Estimated by a model fitted to DFT

compound & symmetry & system & method & remark & result \\
\hline
diamond & - & Mo on C's site next to interstitial H & ML-predicted HSE06 & shallow levels aren't counted & ε(0/-1) − E_V 4.65 eV \\
monoclinic HfO2 & - & As substituting for Hf in the first coordination shell of the Lu_Hf substitutional defect & estimated HSE06 & - & binding energy of the neutral pair 3.46 eV \\
hexagonal La2O3 & - & Sn on the La sublattice next to Sr at a site normally held by La & ML-HSE06 & shallow levels aren't counted & +1/0 ionization level above the VBM 0.63 eV \\
c-Si & - & Ge_Si-Pd_Si complex & estimated HSE06 & - & binding energy at E_F = mid-gap 0.1 eV \\
crystalline InGaZnO4, with Ga and Zn ordered in rows & - & Hf on In's site next to Ta on In's site & ML-HSE06 & - & binding energy when E_F lies at the valence band's top -0.31 eV \\
Sc2O3 & Ia-3 & Cd migration by the vacancy mechanism, bixbyite, on Sc's site, paired with a vacancy of Sc, charge -3 & estimated HSE06 & - & migration barrier 2.47 eV \\
α-Al2O3 & - & Cl on the O sublattice directly beside an extra O atom between lattice sites & ML-estimated HSE06 & - & binding energy (positive if they attract) (Cl_O(+1) + O_i(+1) → Cl_O–O_i(+2)) -0.07 eV \\
sinoite (Si2N2O) & - & Y_Si-Ni_i complex & surrogate HSE06 & - & binding energy (positive if they attract) (Y_Si(-1) + Ni_i(0) → Y_Si–Ni_i(-1)) 0.45 eV \\
monoclinic ZrO2 & - & In_Zr-Si_Zr pair & ML-predicted HSE06 & shallow levels aren't counted & transition level above valence band (0/-1) 0.98 eV \\
α-quartz SiO2 & - & germanium substituting for silicon beside arsenic at an oxygen site & surrogate HSE06 & shallow levels aren't counted & +3/+2 level, VBM-referenced 0.69 eV \\
cubic BAs & - & Si at a site normally held by B with substitutional N on the As site as its nearest neighbour & ML-predicted HSE06 & shallow levels aren't counted & transition level for 0/-1 relative to the VBM 1.69 eV \\
rhombohedral LaAlO3 & R-3c & complex of substitutional Nb on the Al sublattice and a W atom occupying an Al site & estimated HSE06 & - & neutral binding energy 0.5 eV \\
MgO & Fm-3m & complex of a single In atom replacing Mg and the K_i defect at nearest-neighbour separation & surrogate HSE06 & - & binding energy (positive if they attract) (between neutral defects) 0.41 eV \\
HfZrO4 & Pc & F_O-Mg_Zr pair, an ordered alloy & estimated HSE06 & shallow levels aren't counted & +1/-1 level, VBM-referenced 1 eV \\
ZrN & Fm-3m & I substituting N and migrating via a N vacancy, rock-salt & ML-predicted r2SCAN & - & diffusion barrier 3.71 eV \\
SiC & - & substitutional Sn on the Si sublattice diffusing with a Si vacancy [+2], 4H & ML-estimated HSE06 & - & migration enthalpy 7.04 eV \\
zinc-blende InP & - & nearest-neighbour pair of the B-on-In substitution and the C_In substitutional defect & ML-estimated HSE06 & - & complex binding energy, B_In(0) + C_In(-1) → B_In–C_In(-1) 0.17 eV \\
cubic GaSb & - & C on Sb's site next to W on Ga's site & ML-estimated HSE06 & - & binding energy (positive if they attract) (C_Sb(-1) + W_Ga(0) → C_Sb–W_Ga(-1)) 0.23 eV \\
bixbyite In2O3 & - & substitutional K on the In sublattice beside substitutional Ca on the In sublattice & estimated HSE06 & - & binding energy of the -2 complex 0.05 eV \\
wurtzite GaN & - & As on the N sublattice and Br at a site normally held by N on neighbouring sites & ML-predicted HSE06 & - & binding energy at E_F = the conduction band's bottom 0.17 eV \\
wurtzite AlN & - & extra N atom between lattice sites in the first coordination shell of a single Nb atom replacing Al & estimated HSE06 & shallow levels aren't counted & thermodynamic charge transition level (-1/-2) from the valence band 4.96 eV \\
alpha-BeO & - & nearest-neighbour configuration of Zn on the Be sublattice and the Mg-on-Be substitution & ML-estimated HSE06 & - & binding energy (attraction positive) for Mg_Be(-2) + Zn_Be(-2) → Mg_Be–Zn_Be(-4) -0.63 eV \\
cubic CdTe & - & complex of substitutional silicon on the cadmium sublattice and a V_Te vacancy & estimated HSE06 & shallow levels aren't counted & depth of the +2/0 level below the CBM 0.37 eV \\
zinc-blende ZnS & F-43m & nearest-neighbor pair of a nickel atom at an interstitial site and a Mn_i interstitial & estimated HSE06 & - & binding energy evaluated at mid-gap 0.44 eV \\
Ge & Fd-3m & diffusing Sb interstitials [-1], diamond-cubic & ML-predicted r2SCAN & - & activation energy for migration 0.91 eV \\
fluorite-type NiSi2 & - & Si-site Pt with an adjacent Si vacancy & ML-estimated r2SCAN & - & energy barrier for diffusion (excluding formation) 1.83 eV \\
rutile GeO$_2$ & - & complex formed by vanadium in an interstitial position and substitutional niobium on the germanium site & surrogate HSE06 hybrid DFT & shallow levels aren't counted & transition level below conduction band (+4/+3) 2.17 eV \\
Ga2O3 & C2/m & interstitial Pd atoms carrying total charge +2, β-phase & ML-predicted HSE06 & - & hopping barrier for long-range diffusion 0.85 eV \\
SiGe, ordered as zinc blende (the real alloy is random) & - & nearest-neighbor pair of interstitial F and Ni substituting for Si & estimated HSE06 & shallow levels aren't counted & 0/-1 ionization level above the VBM 0.48 eV \\
hexagonal BN & - & complex of manganese replacing a boron atom and substitutional rhenium on the boron sublattice & ML-HSE06 & - & binding energy of the complex formed via Mn_B(0) + Re_B(+2) → Mn_B–Re_B(+2) 0.86 eV \\
MoS2 & P63/mmc & P on interstitial sites in the +1 charge state, bulk 2H & estimated r2SCAN & - & migration barrier 0.89 eV \\
bixbyite Y2O3 & - & C substituting for O as a nearest neighbour of substitutional W on the Y site & ML-estimated HSE06 & shallow levels aren't counted & transition level above valence band (0/-1) 3.84 eV \\